| crystal | space group | functional | compression modulus [GPa] |
|---|---|---|---|
| trigonal Au4 Ga6 La4 Zn3 Zr6 | P3, trigonal | ML-r2SCAN meta-GGA | 92 |